Machine-learning estimates, not calculations

ML-estimated hybrid DFT (HSE06) predicts that hafnium substituting for gallium next to cadmium substituting for gallium in alpha-GaN has a binding energy E$_{b}$ (positive = bound) for neutral pair from neutral constituents of 3.29 eV.

ML-predicted hybrid DFT (HSE06) gives a vacancy on the oxygen sublattice next to titanium substituting for aluminum in rhombohedral LaAlO$_{3}$ a binding energy E$_{b}$ (positive = bound) for Fermi level in the middle of the gap of -0.25 eV.

ML-hybrid DFT (HSE06) predicts that silicon substituting for hafnium next to phosphorus substituting for hafnium in monoclinic HfO$_{2}$ has a binding energy E$_{b}$ (positive = bound) for P$_\text{Hf}$ (q = -1) + Si$_\text{Hf}$ (q = -2) ⇌ (P$_\text{Hf}$–Si$_\text{Hf}$) (q = -3) of 0.48 eV.

surrogate hybrid DFT (HSE06) gives indium substituting for aluminum next to hafnium substituting for aluminum in theta-Al$_{2}$O$_{3}$ a binding energy E$_{b}$ (positive = bound) for Hf$_\text{Al}$ (q = +1) + In$_\text{Al}$ (q = 0) ⇌ (Hf$_\text{Al}$–In$_\text{Al}$) (q = +1) of 0.03 eV.

estimated hybrid DFT (HSE06) gives a vacancy on the silicon sublattice next to zirconium substituting for silicon in 4H-SiC a binding energy E$_{b}$ (positive = bound) for Zr$_\text{Si}$ (q = 0) + V$_\text{Si}$ (q = -1) ⇌ (Zr$_\text{Si}$–V$_\text{Si}$) (q = -1) of 0.49 eV.

surrogate hybrid DFT (HSE06) gives a vacancy on the oxygen sublattice next to germanium substituting for zinc in wurtzite ZnO a binding energy E$_{b}$ (positive = bound) for Fermi level in the middle of the gap of -0.3 eV.

ML-predicted hybrid DFT (HSE06) gives Zn on Si's site next to a vacancy of O in α-quartz SiO2 in P3221 a binding energy E$_{b}$ (positive = bound) for Zn$_\text{Si}$ (q = -2) + V$_\text{O}$ (q = 0) ⇌ (Zn$_\text{Si}$–V$_\text{O}$) (q = -2) of 0.83 eV.

ML-predicted hybrid DFT (HSE06) predicts that nickel substituting for zirconium next to germanium substituting for zirconium in monoclinic ZrO$_{2}$ in P2$_{1}$/c has a binding energy E$_{b}$ (positive = bound) for Fermi level at the host's own trapped hole's level of 0.07 eV.

surrogate hybrid DFT (HSE06) predicts that an interstitial hydrogen atom next to carbon substituting for gallium in zinc-blende GaAs has a binding energy E$_{b}$ (positive = bound) for Fermi level at the conduction band minimum of 1.93 eV.

ML-estimated hybrid DFT (HSE06) predicts that interstitial Mn next to interstitial Na in Cu2O in Pn-3m has a binding energy E$_{b}$ (positive = bound) for Mn$_\text{i}$ (q = +1) + Na$_\text{i}$ (q = +1) ⇌ (Mn$_\text{i}$–Na$_\text{i}$) (q = +2) of -0.36 eV.

ML-hybrid DFT (HSE06) gives a sulfur interstitial next to titanium substituting for tungsten in tungstenite (WS$_{2}$) in P6$_{3}$/mmc a binding energy E$_{b}$ (positive = bound) for Ti$_\text{W}$ (q = -2) + S$_\text{i}$ (q = 0) ⇌ (Ti$_\text{W}$–S$_\text{i}$) (q = -2) of 0.48 eV.

ML-estimated hybrid DFT (HSE06) predicts that B on C's site next to interstitial Mn in C in Fd-3m has a binding energy E$_{b}$ (positive = bound) for neutral pair from neutral constituents of 5.64 eV.

estimated hybrid DFT (HSE06) predicts that a substitutional chromium dopant next to a substitutional arsenic dopant in diamond-cubic Ge in Fd$\bar{3}$m has a binding energy E$_{b}$ (positive = bound) for As$_\text{Ge}$ (q = +1) + Cr$_\text{Ge}$ (q = 0) ⇌ (As$_\text{Ge}$–Cr$_\text{Ge}$) (q = +1) of 0.26 eV.

ML-estimated hybrid DFT (HSE06) predicts that an interstitial chlorine atom next to molybdenum substituting for beryllium in bromellite (BeO) has a binding energy E$_{b}$ (positive = bound) for neutral pair from neutral constituents of 2.06 eV.

surrogate hybrid DFT (HSE06) predicts that an interstitial sodium atom next to indium substituting for silicon in sinoite (Si$_{2}$N$_{2}$O) has a binding energy E$_{b}$ (positive = bound) for neutral pair from neutral constituents of 6.01 eV.

estimated hybrid DFT (HSE06) predicts that Ni on In's site next to P on In's site in zinc-blende InP in F-43m has a binding energy E$_{b}$ (positive = bound) for Fermi level in the middle of the gap of 0.57 eV.